Machine-learning estimates, not calculations

Task: estimate the estimated HSE06 result for the Re-Sc pair (Re_{Sc}–Sc_{O}) in cubic Sc2O3 (remark: shallow levels aren't counted).
Answer: (4+/3+) thermodynamic transition level above the valence band edge 2.69 eV

Task: estimate the surrogate HSE06 result for interstitial Cl next to interstitial Co in 4H-SiC (space group P63mc) (remark: shallow levels aren't counted).
Answer: (1+/0) thermodynamic transition level above the valence band edge 1.9 eV